Approximate values from a learned model for materials that may not exist (not calculations):

| Crystal | Symmetry | Theory | Remark | Result |
|---|---|---|---|---|
| a-LaO$_{0.91}$N$_{0.39}$ on gallium arsenide | - | ML-r2SCAN with hybrid band edges | a learned potential made the glass; this method failed a lab check | CBM of La$_1$O$_{0.91}$N$_{0.39}$ relative to GaAs 0.85 eV |
| In$_2$Sc$_4$La$_4$PS$_4$ | Cmmm | ML-r2SCAN+rVV10 | - | estimated VBM–CBM gap 0.00 eV |
| ZrTe3 on H-terminated diamond(001) | - | ML-r2SCAN with HSE06 band edges | this method failed a lab check | n-SBH 4.73 eV |
| β-Ga$_2$O$_3$ (100) contacted by Nb$_3$Au | - | ML-r²SCAN | - | interfacial energy per unit area (γ$_{int}$) -0.43 J m-2 |
| BaAu$_2$O$_4$ (112) with a PdCu$_3$ (110) overlayer | - | ML-r2SCAN+rVV10 | this method failed a lab check | W$_{sep}$ 2.84 J m-2 |
| HgLi$_2$Br$_4$ | Fd$\bar{3}$m | ML-r2SCAN+rVV10 | - | B$_0$ 28.5 GPa |
| Sr$_3$SiO (100) with a CoGa$_3$ (001) overlayer | - | ML-r2SCAN+rVV10 | this method failed a lab check | W$_{sep}$ 1.74 J m-2 |
| amorphous 91.3HfO$_2$–4.3B$_2$O$_3$–4.3Nb$_2$O$_5$ (mol%) | - | ML-r2SCAN with HSE06's shift | a learned potential made the glass; this method failed a lab check | estimated optical band gap (Tauc) 4.56 eV |